Output of a DFT surrogate for known or invented materials (not calculations)

## YNi2Hf2 in P4/nmm, (100) surface
ML-r2SCAN meta-GGA results
surface energy: 1.8 J/m²